ML-HSE06 with spin–orbit coupling predicts that Hg0.25Zn0.75Se0.625Te0.375/InAs on InP(001) (remark: this method failed a lab check) has a hole barrier from the first layer into the second of -0.31 eV. ML-DFT-r2SCAN predicts that Zr4Al3 (P6/mmm) has a resistivity at 300 K of 21.2 μΩ cm. ML-DFT-HSE06 predicts that ZrNaCsSe₃ (C2/m) has a predicted band gap of 2.28 eV. ML-DFT-r2SCAN predicts that BaLi3NbCuBrO5 (Cmcm) has a mean lattice thermal conductivity with one isotope of each element at 300 K by the Boltzmann equation in r2SCAN of 1.89 W/(m K). ML-DFT-r2SCAN gives In₃Pb/a-Al₂O₃ (remark: a learned potential made the glass; this method failed a lab check) an effective work function of 3.94 eV. ML-DFT-HSE06 predicts that RbCs2I3 (Pnma) has a predicted band gap of 4.87 eV. ML-r2SCAN+rVV10 predicts that Cmc21 K2Se3(100) on P42/mnm SnO2(110), fit 2 (remark: this method failed a lab check) has a work of separation of 0.95 J/m². ML-DFT-r2SCAN gives VMgSi₂O₆ (C2/c) a mean linear thermal expansion at 300 K of 7.6 ppm/K. ML-r2SCAN+rVV10 predicts that amorphous Ge₂₅Te₄₉Se₂₆ (at.%) (remark: a learned potential made the glass) has a density of 5.00 g/cm³. ML-DFT-HSE06 gives ScMg₂Cl₆ (P1̄) a predicted band gap of 1.65 eV. ML-r2SCAN+rVV10 gives amorphous Ge₃₇Si₁₃Se₅₀ (at.%) (remark: a learned potential made the glass) a Young's modulus of 28.4 GPa. ML-r2SCAN+U+rVV10 gives LiCuO2 (C2/m) a predicted band gap of 0.85 eV.